Surrogate-model predictions

We ran ML-predicted r2SCAN+rVV10 on Ta₄AlC₃ (0001) (P6₃/mmc) with a Mg (0001) (P6₃/mmc) overlayer and found that its work of separation is 3.25 J/m². When P63/mmc Ti2InN(0001) on P-31m Ta2N(0001) is calculated with ML-predicted r2SCAN+rVV10, the work of separation is 6.43 J/m². We ran ML-predicted r2SCAN+rVV10 on Pt (111) (Fm3̄m) with a Ta₂B (211) (I4/mcm) overlayer and found that its work of separation is 5.75 J/m². We ran ML-predicted r2SCAN+rVV10 on CaAg (001) (Cmcm) with a WC (112̄0) (P6̄m2) overlayer and found that its work of separation is 2.41 J/m². When Si₂N₂O (010) (Cmc2₁) with a RbLaSe₂ (101̄4) (R3̄m) overlayer is calculated with ML-predicted r2SCAN+rVV10, the work of separation is 1.81 J/m². When Nb(110) on Y2Si2O7(110) (thortveitite structure) is calculated with ML-predicted r2SCAN+rVV10 (remark: this method failed a lab check: a work of adhesion's change between two substrates), the work of separation is 1.55 J/m². When MoP (101̄1) (P6̄m2) with an InTe (100) (Fm3̄m) overlayer is calculated with ML-predicted r2SCAN+rVV10, the work of separation is 1.65 J/m². We ran ML-predicted r2SCAN+rVV10 on ZnS (110) (F4̄3m) with a CoSi₂ (110) (Fm3̄m) overlayer (remark: this method failed a lab check: work of separation) and found that its work of separation is 1.45 J/m². When Pm-3m AuZn(100) on P43212 ZnP2(001) is calculated with ML-predicted r2SCAN+rVV10 (remark: this method failed a lab check: work of separation), the work of separation is 1.31 J/m². We ran ML-predicted r2SCAN+rVV10 on Nb₃Se₄ (112̄0) (P6₃/m) with a Co₂MnSi (111) (Fm3̄m) overlayer and found that its work of separation is 2.01 J/m². When HgI₂ (001) (P4₂/nmc) with a W (100) (Im3̄m) overlayer is calculated with ML-predicted r2SCAN+rVV10 (remark: this method failed a lab check: work of separation), the work of separation is 1.86 J/m². We ran ML-predicted r2SCAN+rVV10 on BaTiO₃ (100) (Amm2) with a ZrIr₃ (100) (Pm3̄m) overlayer (remark: this method failed a lab check: work of separation) and found that its work of separation is 3.13 J/m². When Fm-3m CeO2(110) on P21/c Pb2O3(100) is calculated with ML-predicted r2SCAN+rVV10, the work of separation is 1.56 J/m². When YCuS₂ (100) (Pnma) with a SrHCl (001) (P4/nmm) overlayer is calculated with ML-predicted r2SCAN+rVV10, the work of separation is 0.48 J/m². We ran ML-predicted r2SCAN+rVV10 on P21/m ZrS3(001) on I41/a BaMoO4(101) and found that its work of separation is 0.3 J/m². We ran ML-predicted r2SCAN+rVV10 on Tl(0001) on TiO2(001) (brookite structure) (remark: this method failed a lab check: a work of adhesion's change between two substrates) and found that its work of separation is 0.5 J/m². We ran ML-predicted r2SCAN+rVV10 on LiPd (101̄0) (P6̄m2) with a Ru₂Si (001) (Pnma) overlayer and found that its work of separation is 3.68 J/m². When HfO₂ (101) (P4₂/nmc) with a W (100) (Im3̄m) overlayer is calculated with ML-predicted r2SCAN+rVV10 (remark: this method failed a lab check: work of separation), the work of separation is 2.67 J/m². We ran ML-predicted r2SCAN+rVV10 on KBr (100) (Fm3̄m) with a TmIn₃ (111) (Pm3̄m) overlayer (remark: this method failed a lab check: work of separation) and found that its work of separation is 0.37 J/m². We ran ML-predicted r2SCAN+rVV10 on Fm-3m TaC(100) on R-3 Mo3Te4(01-12) and found that its work of separation is 0.76 J/m². We ran ML-predicted r2SCAN+rVV10 on the Os (0001)/B-terminated rhenium diboride-structured ReB₂ (0001) interface (remark: this method has passed no lab check, and failed one on pairs that react) and found that its work of separation is 4.64 J/m². We ran ML-predicted r2SCAN+rVV10 on Pm-3m LuPd(110) on Pnma Nb2C(100) and found that its work of separation is 2.98 J/m². When SnO (001) (P4/nmm) with a HfSiS (001) (P4/nmm) overlayer is calculated with ML-predicted r2SCAN+rVV10 (remark: this method failed a lab check: work of separation), the work of separation is 0.29 J/m². We ran ML-predicted r2SCAN+rVV10 on Ti₂GaN (0001) (P6₃/mmc) with a MgAu (111) (Pm3̄m) overlayer and found that its work of separation is 3.4 J/m². We ran ML-predicted r2SCAN+rVV10 on YB₄ (001) (P4/mbm) with a TiSi (210) (Pnma) overlayer and found that its work of separation is 3.01 J/m². We ran ML-predicted r2SCAN+rVV10 on Lu₂Ti₂O₇ (110) (Fd3̄m) with a V (110) (Im3̄m) overlayer (remark: this method failed a lab check: work of separation) and found that its work of separation is 1.87 J/m². We ran ML-predicted r2SCAN+rVV10 on LaPt₂ (110) (Fd3̄m) with a Pd₂B (010) (Pnnm) overlayer and found that its work of separation is 3.2 J/m². We ran ML-predicted r2SCAN+rVV10 on P-3m1 SiTe2(10-10) on Fm-3m Co2FeAl(110) and found that its work of separation is 2.11 J/m². We ran ML-predicted r2SCAN+rVV10 on Pnma PbCl2(001) on P-3m1 TiS2(0001) and found that its work of separation is 0.29 J/m². When PrOI (001) (P4/nmm) with a ZrNi₃ (101̄0) (P6₃/mmc) overlayer is calculated with ML-predicted r2SCAN+rVV10 (remark: this method failed a lab check: work of separation), the work of separation is 0.58 J/m². We ran ML-predicted r2SCAN+rVV10 on Im-3m W(111) on Pbcn V2C(010) and found that its work of separation is 5.43 J/m². When Sn (101) (I4₁/amd) with a ThRh₃ (111) (Pm3̄m) overlayer is calculated with ML-predicted r2SCAN+rVV10, the work of separation is 3.13 J/m².